At the ML-r2SCAN level, Ag₃Mo on top of amorphous ZrO₂, with 2 O/nm² at the interface (remark: a learned potential made the glass; this method failed a lab check) shows an EWF of 4.5 eV.
At the ML-HSE06 level, Al₂Ba₃P₄ [C2/m] shows a predicted energy gap of 0.7 eV.
According to ML-HSE06 + spin-orbit coupling, the junction between Ga₀.₁₂₅In₀.₈₇₅As and In₀.₄₃₇₅Al₀.₄₃₇₅Ga₀.₁₂₅As, pseudomorphic on GaAs(001) (remark: this method failed a lab check) has a VBM of In₀.₈₇₅Ga₀.₁₂₅As relative to In₀.₄₃₇₅Al₀.₄₃₇₅Ga₀.₁₂₅As of 0.4 eV.
According to ML-r2SCAN, ZnCa₃O₄ [R-3c] (300 K) has a lattice thermal conductivity without isotope scattering of 3.0 W/m-K.
According to ML-r2SCAN, a (10-12)-oriented surface of Ru₃Zn₂Sb [P-3m1] has a surface energy σ of 1.7 J m⁻².
At the ML-r2SCAN+rVV10 with HSE06 band edges level, Pna21 BiInO3(110) on R-3c NaNO3(10-11) shows a VBM of BiInO₃ relative to NaNO₃ of 1.7 eV.
According to ML-r2SCAN+rVV10, monolayer HfSe2 on Ir(111) has a Wad (unrelaxed) of 1.1 J m⁻².
At the ML-r2SCAN level, YSnSe3 [P-31c] shows a bulk modulus of 18 GPa.